These calculated values have been blurred a little, so none is exact

Calculations on the Sb_Si-Se_Si complex in diamond cubic Si (Fd-3m) with approximate HSE06 yield a thermodynamic +2/+1 level above the valence band of 0.04 eV.